Predictions of a model fitted to DFT for known or invented materials

According to ML-r2SCAN+rVV10, the (401) surface of RbAgS2 in P4/mbm has a γ_surf of 0.34 J m⁻².